Machine-learning estimates, not calculations

{"compound": "film of cubic ThGe(100) on orthorhombic WTe2(001)", "method": "surrogate r2SCAN+rVV10", "work of separation W_sep [J/m²]": 0.7}
{"compound": "film of hexagonal MoSe2(0001) on trigonal CaCd2As2(0001)", "method": "surrogate r2SCAN+rVV10", "work of separation W_sep [J/m²]": 0.4}